Machine-learning estimates, not calculations

When He migration by the interstitial mechanism in SiC in P63mc (4H, charge +2) is calculated with ML-r2SCAN, the migration barrier is 2.16 eV. When Si hopping between interstitial positions in θ-aluminum oxide (2+ charge state) is calculated with surrogate r2SCAN, the migration barrier is 0.88 eV.